Estimates, from a fitted model

# ML-estimated volume per atom [Å³ per atom]; ML-estimated energy of formation [eV/atom]
AcF₃: 15.34 -4.44
ThMo₂: 20.7 -0.02
Sr₂ThPtO₆: 14.18 -2.77
YPo₀.₉Se₀.₁: 29.9 -1.42
CsThMo₂BrS₈: 27.5 -1.15
Ce₃NpN₄: 15.85 -1.72
Np2Ta6O19: 12.35 -3.20
Np₂NbRh₇: 16.23 -0.55
Th₂Co₇P₄: 13.83 -0.86
Cs₂ThP₂O₈: 17.75 -3.04
Hf5U: 22.8 -0.04
U₂TaN₂: 15.33 -1.22
U₄IrHg: 21.9 -0.22
UNiGeS₂: 18.21 -1.08
Rb3U3C2O13: 16.34 -2.73
NaUAu5O11H: 13.87 -0.99
NaUH6O3F6: 11.00 -2.20
U2Co12As7: 13.48 -0.44